Calculated results with some random noise added

crystal  symmetry  system  method  remark  result
β-Ga2O3  -  nearest-neighbor pair of zinc at a gallium site and lithium on the gallium site  approximate HSE06  -  -1/-2 charge-state transition energy above the VBM 1.42 eV
4H-SiC  -  Ge_Si-O_C pair  approximate HSE06  -  transition level for +1/0 relative to the VBM 1.91 eV
monoclinic HfO2  P21/c  Ti on Hf's site next to Zr on Hf's site  approximate HSE06  -  +1/0 level relative to the VBM -0.55 eV
diamond cubic Si  Fd-3m  As on Si's site next to Pt on Si's site  approximate HSE06  -  transition level above valence band (+1/0) 0.36 eV
wurtzite AlN  -  yttrium in place of one aluminum atom beside substitutional hafnium on the aluminum sublattice  approximate HSE06  -  location of ε(0/-1) above the valence band edge 5.12 eV
α-quartz SiO2  -  vacancy left by a missing Si atom in the first coordination shell of the C_Si substitutional defect  approximate HSE06  the host may rearrange around C_Si–v_Si(-1); C_Si–v_Si(-2) has rearranged away from the named sites; the host may rearrange around C_Si–v_Si(-2); C_Si–v_Si(-2) may not be converged; C_Si–v_Si can rearrange into a lower defect  transition level above valence band (-1/-2) 4.21 eV
cubic BN  -  beryllium on the boron site beside beryllium in place of one boron atom  approximate HSE06  a level of Be_B–Be_B(0) may be missing  0/-1 ionization level above the VBM -0.08 eV
HfSiO4  I41/amd  V_Hf defect next to one P atom in place of a host Si atom  approximate HSE06  the host may rearrange around P_Si–v_Hf(+1); P_Si–v_Hf can rearrange into a lower defect  thermodynamic +1/-1 level above the valence band 1.56 eV
litharge-type SnO  -  N on O's site next to a vacancy of O  approximate HSE06  -  thermodynamic +1/-1 level above the valence band 0.18 eV
fluorite CeO2  -  complex of the Sc-on-Ce substitution and a single O vacancy at nearest-neighbour separation  approximate HSE06  a lower state of Sc_Ce–v_O(0) may be missing  transition level above valence band (+1/0) 2.95 eV
monoclinic ZrO2  P21/c  1NN complex of a vacancy on the O sublattice with the O vacancy  approximate HSE06  -  ε(+3/+2) − E_V 3.27 eV
corundum (Al2O3)  -  Li on Al's site  approximate HSE06  -  -1/-2 level, VBM-referenced 1.75 eV
beta-Si3N4  -  Al_Si-B_Si complex  approximate HSE06  -  0/-1 level, VBM-referenced 1.29 eV
bulk 2H-MoS2  -  Mo monovacancy with a vacancy on the S sublattice as its nearest neighbour  approximate HSE06  v_Mo–v_S(-3) may not be converged  ε(-2/-3) above the valence band maximum 1.41 eV
wurtzite ZnO  P63mc  Al_Zn-N_O pair  approximate HSE06  -  transition level above valence band (+1/0) 1.06 eV
hexagonal La2O3  -  Si_La substitution beside a Si_La substitution  approximate HSE06  -  energy of the +3/+2 transition above the valence band top 0.27 eV